## C15H21BO3 in P21
ML-r2SCAN results
r²SCAN energy gap without spin-orbit interaction: 3.75 eV

## orthorhombic KSiThS3 in #63
ML-r2SCAN results
r²SCAN energy gap without spin-orbit interaction: 0.81 eV

## trigonal SmAl3PO8 in #162
ML-r2SCAN results
remark: 4f levels left out
r²SCAN energy gap without spin-orbit interaction: 3.07 eV

## orthorhombic NaBa2BiO5 (sodium barium bismuth oxide) in #71
ML-r2SCAN results
r²SCAN energy gap without spin-orbit interaction: 1.71 eV

## trigonal K2LiRhF6 (potassium lithium rhodium fluoride) in #164
ML-r2SCAN results
r²SCAN energy gap without spin-orbit interaction: 2.69 eV

## K2LaC2S7 in P21/c
ML-r2SCAN results
r²SCAN energy gap without spin-orbit interaction: 2.31 eV

## tetragonal Sr4SbS2Br in #139
ML-r2SCAN results
r²SCAN energy gap without spin-orbit interaction: 1.31 eV

## rhombohedral Tl2AgBiBr6 (thallium silver bismuth bromide) in #148
ML-r2SCAN results
r²SCAN energy gap without spin-orbit interaction: 2.33 eV

## C13H9N3O6Se2 in P-1
ML-r2SCAN results
r²SCAN energy gap without spin-orbit interaction: 1.87 eV

## orthorhombic silver hexathiohypodiphosphate (Ag2PS3) in #19
ML-r2SCAN results
r²SCAN energy gap without spin-orbit interaction: 1.93 eV

## triclinic MgY2Te2O7F2 in #2
ML-r2SCAN results
r²SCAN energy gap without spin-orbit interaction: 4.06 eV

## K2CaCl4 in I4/mmm
ML-r2SCAN results
r²SCAN energy gap without spin-orbit interaction: 5.73 eV

## orthorhombic potassium zinc phosphate (KZnPO4) in #33
ML-r2SCAN results
r²SCAN energy gap without spin-orbit interaction: 4.72 eV

## rhombohedral Rb6CrO6 (rubidium chromium oxide) in #148
ML-r2SCAN results
r²SCAN energy gap without spin-orbit interaction: 1.40 eV

## cubic Fr2RbYbF6 (francium rubidium ytterbium fluoride) in #225
ML-r2SCAN results
r²SCAN energy gap without spin-orbit interaction: 1.64 eV

## orthorhombic K4OBrCl in #63
ML-r2SCAN results
r²SCAN energy gap without spin-orbit interaction: 1.41 eV

## monoclinic CsLaGeS4 in #4
ML-r2SCAN results
r²SCAN energy gap without spin-orbit interaction: 2.88 eV

## Tb2Si9RuO17 in P-1
ML-r2SCAN results
remark: 4f levels left out
r²SCAN energy gap without spin-orbit interaction: 1.64 eV

## monoclinic YW2SbO9 in #15
ML-r2SCAN results
r²SCAN energy gap without spin-orbit interaction: 3.88 eV

## monoclinic Na6BrCl5 in #12
ML-r2SCAN results
r²SCAN energy gap without spin-orbit interaction: 5.78 eV

## RbAlF4 in Ia-3d
ML-r2SCAN results
r²SCAN energy gap without spin-orbit interaction: 8.20 eV

## cubic francium chloride (FrCl) in #221
ML-r2SCAN results
r²SCAN energy gap without spin-orbit interaction: 5.46 eV

## RbTlH2I2Br in C2/c
ML-r2SCAN results
r²SCAN energy gap without spin-orbit interaction: 3.26 eV

## orthorhombic K2BC3P3 in #43
ML-r2SCAN results
r²SCAN energy gap without spin-orbit interaction: 1.56 eV